Surrogate-model predictions

| Crystal | Functional | Remark | Work of separation [J/m²] |
|---|---|---|---|
| hexagonal Nb3Se4(11-20)/cubic C(100) | ML-estimated r2SCAN+rVV10 | this method failed a lab check: work of separation | 1.43 |